Neural-network predictions for real and hypothetical materials (not simulated directly):

## V4AlSiO8 (F-43m, no. 216)
ML-r2SCAN results
ωp: 1.20 eV